These calculated values have been blurred a little, so none is exact

- wurtzite AlN, nearest-neighbor pair of Sc on the Al site and Ge on the Al site: approximate HSE06 (remark: some electrons of Ge_Al–Sc_Al(-2) may be the host's own) ε(-1/-2) measured down from the conduction band edge 0.16 eV